Task: estimate the ML-r²SCAN+U result for Zn3CoO4 [#26].
Answer: saturation magnetisation μ_0M_s 0.000 T

Task: estimate the ML-r2SCAN result for Pd8Sn2S [#71].
Answer: Debye temperature (Θ_D) 249 K

Task: estimate the ML-r2SCAN result for HoNiAs2 [#129].
Answer: N(E_F) 0.542 per eV per atom

Task: estimate the ML-r2SCAN result for Zn3Ga2P4 [#15].
Answer: second-order elastic constant C44 46.4 GPa

Task: estimate the ML-HSE06 result for La3AgGeS7 [P63].
Answer: refractive index 2.52

Task: estimate the ML-r2SCAN result for Cs3AuF6 [#14].
Answer: density-of-states mass of conduction electrons 15.2 mₑ

Task: estimate the ML-r²SCAN+rVV10 with HSE06 band edges result for Li on Sr's site in SrS [Fm-3m] (in the growth that favours it most) (remark: further charges may be stable).
Answer: formation energy in the +1 charge state with the Fermi level at the valence band maximum 1.62 eV

Task: estimate the ML-r²SCAN and r²SCAN+rVV10 result for CdC2O2N2H6Br2 [#2].
Answer: lattice contribution to the static dielectric constant 2.96

Task: estimate the ML-r2SCAN result for Zr2Fe2Sn [Immm].
Answer: E_coh with spin-orbit coupling 4.91 eV/atom

Task: estimate the ML-r²SCAN+rVV10 result for Zn4SbTe3 [#221].
Answer: optical absorption per unit volume of a small spherical particle in water between 700 and 1350 nm 9.6 μm²/μm³

Task: estimate the ML-HSE06+D3 result for Bi2Se2Te [#62].
Answer: magnetic moment 0.000 μB/atom

Q: What does ML-r2SCAN give for W5Ni4Rh [#31]?
A: The Poisson's ratio (μ) is 0.318.

Task: estimate the ML-r2SCAN result for Mn2SbPt6Rh9 [#1].
Answer: lowest Drude plasma frequency 2.44 eV

Q: What does ML-r²SCAN+rVV10 give for amorphous As29Ga13S28Te30 (remark: a learned potential made the glass)?
A: The average bond distance is 2.476 angstrom.

Task: estimate the ML-r²SCAN+rVV10 result for CsBe4As3 [#166].
Answer: mean atomic volume 19.1 Å³/atom

Task: estimate the ML-r2SCAN result for Sc3RhPd2 [#123].
Answer: second-order elastic constant C11 181 GPa

Task: estimate the ML-r2SCAN result for Mg4TeSe2S [#9].
Answer: vibrational Helmholtz free energy at 100 K 31.6 meV/atom

Q: What does ML-r2SCAN give for La5GaSi2O13 [Pm]?
A: The Debye temperature (Θ_D) is 411 K.

Q: What does ML-r2SCAN give for CaMg14Ga [#38]?
A: The E_coh with spin-orbit coupling is 1.84 eV/atom.

Q: What does ML-r²SCAN+rVV10 give for BaZn2Bi5Au3 [P2/m]?
A: The R(650 nm) is 58.4 %.

Task: estimate the ML-r2SCAN result for Dy18Nb2In3Co6 [#1].
Answer: lowest Drude plasma frequency 1.02 eV

Task: estimate the ML-r²SCAN+U result for SrSn14CoO16 [#47].
Answer: second-order elastic constant C66 32.7 GPa

Q: What does ML-HSE06 give for Sr4P2O [#139]?
A: The high-frequency polarizability α_∞ is 27.5 Å³ per formula unit.

Q: What does ML-r²SCAN+rVV10 and r²SCAN give for Cs5CuO2Se [#123]?
A: The strongest infrared line wavenumber is 549 cm⁻¹.